Surrogate-model predictions

We ran ML-predicted r2SCAN+rVV10 on HfB₂(0001) [P6/mmm]/NbAu₂(101̄1) [P6/mmm] and found that its work of separation is 4.64 J/m².

We ran ML-predicted r2SCAN+rVV10 on ScGe(010) [Cmcm]/Pt₃Ge₂(001) [Pnma] and found that its work of separation is 2.22 J/m².

When Ru₅Si₃(110) [Pbam]/Si₃N₄(101̄0) [P6₃/m] is calculated with ML-predicted r2SCAN+rVV10 (remark: this method failed a lab check: work of separation), the work of separation is 2.82 J/m².

When CsAgO(100) [I4/m]/AgCu₂PS₄(110) [Pmn2₁] is calculated with ML-predicted r2SCAN+rVV10, the work of separation is 0.61 J/m².

When Sr₃BiN(110) [Pm3̄m]/LaAlO₃(112̄0) [R3̄c] is calculated with ML-predicted r2SCAN+rVV10, the work of separation is 1.07 J/m².

We ran ML-predicted r2SCAN+rVV10 on F-43m InP(100) on Pa-3 ZnSe2(100) and found that its work of separation is 0.69 J/m².

When LaSF(001) [P4/nmm]/Ba₄Sb₂O(001) [I4/mmm] is calculated with ML-predicted r2SCAN+rVV10, the work of separation is 0.4 J/m².

When RuO₂(100) [P4₂/mnm]/MgF₂(110) [P4₂/mnm] is calculated with ML-predicted r2SCAN+rVV10 (remark: this method failed a lab check: work of separation), the work of separation is 0.69 J/m².

We ran ML-predicted r2SCAN+rVV10 on V₂C(110) [Pbcn]/TaNi₃(010) [Pmmn] and found that its work of separation is 5.49 J/m².

We ran ML-predicted r2SCAN+rVV10 on TmAu(110) [Pm3̄m]/LaZn₅(112̄1) [P6/mmm] and found that its work of separation is 2.26 J/m².

We ran ML-predicted r2SCAN+rVV10 on P-6m2 NbN(10-10) on Pnma BaI2(101) (remark: this method failed a lab check: work of separation) and found that its work of separation is 0.34 J/m².

We ran ML-predicted r2SCAN+rVV10 on I41md NbAs(101) on P-3m1 Ag2F(01-11) and found that its work of separation is 2.17 J/m².

We ran ML-predicted r2SCAN+rVV10 on Cd(0001) on Ti-ended TiB2(0001) (aluminium diboride structure) (remark: this method has passed no lab check, and failed one on pairs that react) and found that its work of separation is 3.21 J/m².

When PdTe(101̄0) [P6₃/mmc]/CaMg₂N₂(101̄1) [P3̄m1] is calculated with ML-predicted r2SCAN+rVV10 (remark: this method failed a lab check: work of separation), the work of separation is 0.72 J/m².

We ran ML-predicted r2SCAN+rVV10 on PrMg₂(111) [Fd3̄m]/Mg(101̄1) [P6₃/mmc] and found that its work of separation is 1.58 J/m².

When BaAg₅(0001) [P6/mmm]/CoSi₂(111) [Fm3̄m] is calculated with ML-predicted r2SCAN+rVV10, the work of separation is 2.03 J/m².

We ran ML-predicted r2SCAN+rVV10 on ScB₁₂(110) [Fm3̄m]/Pd₃B(001) [Pnma] and found that its work of separation is 3.42 J/m².

We ran ML-predicted r2SCAN+rVV10 on Pbcn W2C(111) on P6/mmm TaB2(10-12) and found that its work of separation is 4.65 J/m².

When Ti₂O(011̄1) [P3̄m1]/BiAlO₃(112̄0) [R3c] is calculated with ML-predicted r2SCAN+rVV10 (remark: this method failed a lab check: work of separation), the work of separation is 3.61 J/m².

We ran ML-predicted r2SCAN+rVV10 on Pm-3m LaPd3(111) on P63/mcm Ti5Si3(10-10) and found that its work of separation is 3.14 J/m².

When NdS(100) [Fm3̄m]/Ag(110) [Fm3̄m] is calculated with ML-predicted r2SCAN+rVV10, the work of separation is 1.32 J/m².

We ran ML-predicted r2SCAN+rVV10 on I4/m Nb5Se4(100) on Fm-3m NbC(100) and found that its work of separation is 0.62 J/m².

When FeSi(100) [P2₁3]/TiPtGe(100) [F4̄3m] is calculated with ML-predicted r2SCAN+rVV10, the work of separation is 3.63 J/m².

When ZnGa₂O₄(110) [Fd3̄m]/LaScO₃(001) [Pnma] is calculated with ML-predicted r2SCAN+rVV10, the work of separation is 2.66 J/m².

We ran ML-predicted r2SCAN+rVV10 on Ru(0001) [P6₃/mmc]/NbIr₃(100) [Pm3̄m] and found that its work of separation is 5.74 J/m².

When Al(111) [Fm3̄m]/NiF₂(100) [P4₂/mnm] is calculated with ML-predicted r2SCAN+rVV10 (remark: this method failed a lab check: work of separation), the work of separation is 0.57 J/m².

When Y₂BiO₂(103) [I4/mmm]/Pt₂B(0001) [P6₃/mmc] is calculated with ML-predicted r2SCAN+rVV10, the work of separation is 2.11 J/m².

When Sc₅Si₃(0001) [P6₃/mcm]/AlB₂(0001) [P6/mmm] is calculated with ML-predicted r2SCAN+rVV10, the work of separation is 3.33 J/m².

When TiW(111) [Fd3̄m] [bcc (111)]/Cr₃Si(100) [Pm3̄n] is calculated with ML-predicted r2SCAN+rVV10, the work of separation is 4.55 J/m².

We ran ML-predicted r2SCAN+rVV10 on P-3m1 Ho2O2Se(0001) on C2/c Bi2Ti4O11(20-1) and found that its work of separation is 0.83 J/m².

We ran ML-predicted r2SCAN+rVV10 on NbO(110) [Pm3̄m]/SnS(100) [Pnma] (remark: this method failed a lab check: work of separation) and found that its work of separation is 0.78 J/m².

We ran ML-predicted r2SCAN+rVV10 on Ca(110) [Fm3̄m]/CoB(210) [Pnma] and found that its work of separation is 2.62 J/m².